Q: What does an ML model of the study of adsorption in HSE06 (starting from r²SCAN's structures) give for the (110) Al$_5$Fe$_4$Mn surface [P4/mmm, no. 123]?
A: The hybrid-DFT (HSE06) adsorption energy for *H is -0.63 eV.